Crystal; Symmetry; Case; Theory; Remark; Transition level ε(0/1-) measured from the VBM [eV]
Sr₂GaNbO₆; I4/m, no. 87; niobium on the gallium site (NbGa); ML-HSE; further charges may be stable; 4.24
Cu3VTe4; P-43m; Mn on Te's site; ML-r2SCAN+rVV10 with HSE06 band edges; further charges may be stable; 0.51
GaNbO4; C2/m; N on O's site; ML-r2SCAN with HSE06 band edges; further charges may be stable; 2.09
RbSbClF₃; P1̄, no. 2; chlorine self-interstitial (Clᵢ); ML-r2SCAN with HSE06 band edges; further charges may be stable; 1.84
BaHfP2; P4/nmm; Dy on Hf's site; ML-HSE; "further charges may be stable; 4f levels left out"; 0.09
Ba₂B₄O₁₃; P2₁/c, no. 14; bromine dopant on an oxygen site (BrO); ML-DD-RSH-CAM; further charges may be stable; 4.25
CsDyCdTe₃; Cmcm, no. 63; vacant cesium site (VCs); ML-r2SCAN+rVV10 with HSE06 band edges; "further charges may be stable; 4f levels left out"; 0.05
SrZr(AsO₄)₂; P1̄, no. 2; nitrogen dopant on an oxygen site (NO); ML-r2SCAN with HSE06 band edges; further charges may be stable; 2.56
AlBN₂; P2, no. 3; nitrogen self-interstitial (Nᵢ); ML-r2SCAN with HSE06 band edges; further charges may be stable; 1.92
lithium tetrafluoroaurate; C2/c, no. 15; carbon dopant on a fluorine site (CF); ML-r2SCAN with HSE06 band edges; further charges may be stable; 3.50
K3NbSe4; P-43m; Bi on Se's site; ML-r2SCAN+rVV10 with HSE06 band edges; further charges may be stable; 1.71
CsBi₂CuS₄; Pc, no. 7; nitrogen dopant on a sulfur site (NS); ML-DD-RSH-CAM; further charges may be stable; 0.96
Al₂(CN₂)₃; R3̄c, no. 167; oxygen dopant on a nitrogen site (ON); ML-r2SCAN with HSE06 band edges; further charges may be stable; 3.05
CaCuCl₄; Cmc2₁, no. 36; vacant chlorine site (VCl); ML-r2SCAN with HSE06 band edges; further charges may be stable; 2.50
kotoite-type nickel orthoborate; -; boron self-interstitial (Bᵢ); ML-HSE; further charges may be stable; 3.84
gurimite (barium orthovanadate); -; hydrogen interstitial (Hᵢ); ML-r2SCAN with HSE06 band edges; further charges may be stable; 4.68
Zn₈GeTeS₁₀; P2₁, no. 4; tellurium on the zinc site (TeZn); ML-HSE; further charges may be stable; 1.45
strontium dialuminate; Pmn2₁, no. 31; magnesium dopant on an aluminum site (MgAl); ML-r2SCAN with HSE06 band edges; further charges may be stable; 1.62
MgTaO₃F; P1̄, no. 2; oxygen on the fluorine site (OF); ML-r2SCAN with HSE06 band edges; further charges may be stable; 1.96
gallium arsenate; P3₁21, no. 152; copper interstitial (Cuᵢ); ML-DD-RSH-CAM; further charges may be stable; 7.33
Rb3Sr2TaO6; C2/m; P on O's site; ML-HSE; further charges may be stable; 2.86
Ca(SSiN)₂; C2/c, no. 15; carbon dopant on a nitrogen site (CN); ML-r2SCAN with HSE06 band edges; further charges may be stable; 1.59
Hg₂InNaTe₄; I4̄2m, no. 121; vacant mercury site (VHg); ML-HSE; further charges may be stable; 0.26
Mg₇BeSi₂P₃N₁₃; I4̄, no. 82; strontium dopant on a beryllium site (SrBe); ML-HSE; further charges may be stable; 5.01